Surrogate-model predictions

ML-estimated HSE06 run on monoclinic HfO2, complex of one K atom in an interstitial position and Cd occupying one Hf site at nearest-neighbour separation finished: binding energy (positive if they attract) (between neutral defects) = 5.22 eV
estimated HSE06 run on wurtzite AlN in P63mc, empty Al lattice site as a nearest neighbour of one Li atom in place of a host Al atom finished: binding energy for Li_Al(0) + v_Al(0) → Li_Al–v_Al(0) = 1.26 eV
ML-predicted HSE06 run on 3C-SiC in F-43m, nearest-neighbour pair of a single As atom replacing C and the Sr_Si substitutional defect finished: charge-neutral pair binding energy = 2.02 eV